Predictions of a model fitted to DFT for real and hypothetical materials (not calculations):

formula	symmetry	method	formation energy per atom [eV per atom]
VTe (vanadium monotelluride)	P4/nmm, #129	ML-r2SCAN	-0.38
LaPt3Al5	Pnma	ML-PBEsol	-1.04